Surrogate-model predictions

RuAl(110) on Ga2O3(100) (β-gallia structure); estimated r2SCAN+rVV10 (remark: this method failed a lab check: a work of adhesion's change between two substrates); work of separation 1.1 J/m²
monoclinic SrBi2O4(100)/tetragonal CuInTe2(110) junction; estimated r2SCAN+rVV10; work of separation 0.4 J/m²
trigonal Ag2F(10-10)/orthorhombic Ni2Ge(101) junction; estimated r2SCAN+rVV10; work of separation 1.7 J/m²
Al(111) on N-terminated TaN(11−21) (ε-TaN structure); estimated r2SCAN+rVV10 (remark: this method has passed no lab check, and failed one on pairs that react); work of separation 2.4 J/m²